Crystal  Space group  Case  Functional  Remark  Result
Al0.125Ga0.875As0.375Sb0.625/GeSi (Si content 6.25%) heterojunction, coherently strained to (001)-oriented GaAs  -  -  ML-HSE06 + spin-orbit coupling  this method failed a lab check  barrier height for holes going from Al0.125Ga0.875As0.375Sb0.625 to Ge0.9375Si0.0625 0.18 eV
Ge2Y3  R-3m  -  ML-DFT-r2SCAN  -  unscreened plasma frequency 2.23 eV
YAg3PdO4  C2/m  Ac on Pd's site  ML-DFT-HSE06  further charges may be stable  charge-state transition level (0/−) referenced to the VBM 1.64 eV
TbCr4Al8  I4/mmm  -  ML-DFT-r2SCAN  -  bulk modulus B0 96 GPa
Ni3Pd8Pt9Sr4  I-4m2  -  ML-DFT-r2SCAN  -  modulus of rigidity 55 GPa
Rh (111) contact to ML WSi2N4  -  -  ML-r²SCAN+rVV10  -  work of adhesion W_adh for rigid separation 0.54 J/m2
CuAu3 (110)/PtS (101) stack  -  -  ML-r²SCAN+rVV10  this method failed a lab check  ideal work of separation (W_sep) 1.84 J/m2
Cs2O13Sn3Zn6  P31m  -  ML-DFT-r2SCAN  -  ε(0) 9.9
amorphous Al0.68Y0.32O0.782N0.479  -  -  ML-DFT-r2SCAN  a learned potential made the glass  estimated bandgap energy with band tails included 2.99 eV
amorphous Y<sub>0.51</sub>Si<sub>0.31</sub>Hf<sub>0.1</sub>Nb<sub>0.08</sub>O<sub>1.785</sub>  -  -  ML-r²SCAN+rVV10  a learned potential made the glass  formation energy E_f -3.51 eV/atom
amorphous W38Cu17Si45 (at.%)  -  -  ML-DFT-r2SCAN  a learned potential made the glass  formation energy E_f 0.12 eV/atom
YGa2 (10-11)/BaZrO3 (100) stack  -  -  ML-r²SCAN+rVV10  this method failed a lab check  ideal work of separation (W_sep) 1.26 J/m2
Ba3Mn2O9Pt(01-12) slab  R-3m  from the bulk band edges  ML-r²SCAN+U  -  ionization potential (IP) 4.58 eV
SiFCl  Cmcm  (120) surface  ML-r²SCAN+rVV10  -  ionization potential (IP) 6.26 eV
AsBa2GeIn  P21/m  -  ML-DFT-r2SCAN  -  hole eff. mass 0.304 m₀
ZrNi4O8  R-3m  (0001) surface  ML-DFT-r2SCAN  -  DFT-r2SCAN H2O adsorption energy -1.14 eV
KS2Sc(10-14) slab  R-3m  from the bulk band edges  ML-DFT-r2SCAN  -  ionization potential (IP) 4.90 eV
Al2Cs3Hf11N17  P-3m1  -  ML-DFT-r2SCAN  -  formation energy from the elements -1.64 eV/atom
MnSe (100)/AgYTe2 (001) stack  -  -  ML-r²SCAN+rVV10  this method failed a lab check  ideal work of separation (W_sep) 0.59 J/m2
GeSb2Te4  R3m  Ga on Ge's site  ML-DFT-HSE06  further charges may be stable  charge-state transition level (0/−) referenced to the VBM 0.01 eV
CoO4SSc  P21  -  ML-DFT-HSE06  -  estimated energy gap 3.72 eV
HfSe3 (001) on a cubic GeTe (100) substrate  -  -  ML-r²SCAN+rVV10 with HSE06 band edges  -  barrier height for holes going from HfSe3 to GeTe -0.94 eV
CuS7Sm3Sn  P63  fluorine on the sulfur site, in the growth limit that most favours this defect  ML-r²SCAN with HSE06 band edges  further charges may be stable  formation energy with the Fermi level at midgap 1.42 eV
Fe8Ge2SiZn3(21-34) slab  R-3  -  an ML model of the study of adsorption in HSE06 (starting from r²SCAN+rVV10's structures)  -  HSE06-calculated hydrogen adsorption energy ΔE_H -0.77 eV